# Approximate values from a learned model for known or invented materials

| crystal | symmetry | case | functional | remark | result |
|---|---|---|---|---|---|
| TiSi3C4 | R3m | Si vacancy (Vac_Si) diffusion, path: the easiest | ML-HSE06 on a learned potential's paths | - | migration barrier 1.90 eV |
| glassy Te41As41Sb12Ge6 | - | - | ML-r2SCAN with HSE06's shift | a learned potential made the glass; this method failed a lab check | estimated Tauc gap 0.63 eV |
| Bi2Cu2O5 | Pbcn | - | ML-HSE06 | - | estimated electronic band gap 2.81 eV |
| junction between PbHfxSn1−xO3 (x = 0.5) and LaInO3, pseudomorphic on SrTiO3(001) | - | - | an ML model of a dielectric-dependent hybrid+SOC | this method failed a lab check | VBM of PbHf0.5Sn0.5O3 relative to LaInO3 0.52 eV |
| β-TeO3(0001) on rhombohedral SnSb2Te4(0001) | - | - | ML-r2SCAN+rVV10 with HSE06 band edges | - | VBM of TeO3 relative to SnSb2Te4 -3.07 eV |
| Bi3Sn2Zr6Sr3Sb4 | P31m | - | ML-r2SCAN+rVV10 | - | modulus of elasticity in shear 36.7 GPa |
| P4/mmm TiAl(110) on P63/mmc LiNbO2(0001) | - | - | ML-r2SCAN+rVV10 | this method failed a lab check | interface separation energy 0.76 J/m2 |
| Pm-3m VTc(100) on R-3 La4Ti3O12(10-14), fit 2 | - | - | ML-r2SCAN+rVV10 | this method failed a lab check | interface separation energy 2.17 J/m2 |
| Nb(110) contact to ML arsenene | - | - | ML-r2SCAN+rVV10 with HSE06 band edges | this method failed a lab check | electron Schottky barrier 0.86 eV |
| Cr2Li3Na2KH12 | Pnma | - | ML-r2SCAN | - | static dielectric constant ε0 9.5 |
| Mg3V2S8 | P2_1/c | - | ML-r2SCAN | - | modulus of elasticity in shear 18.5 GPa |
| Mo5Ta4Hf | Pbcm | (100) face | ML-r2SCAN | - | WF 4.60 eV |
| Mg2SBr2 | P-3m1 | - | ML-r2SCAN | - | estimated electronic band gap 4.21 eV |
| WMnMg2O6 | P2_1/c | - | ML-r2SCAN+U | - | CBM effective mass 2.66 m₀ |
| Pt2ZrScSr | I-4m2 | - | ML-r2SCAN | - | enthalpy of formation -0.97 eV atom⁻¹ |
| Bi2O5Se | Aem2 | substitutional Mg on the Bi site, at the allowed chemical potentials that minimize its formation energy | ML-r2SCAN+rVV10 with HSE06 band edges | further charges may be stable | formation energy ΔEf with the Fermi level at the center of the bandgap 0.60 eV |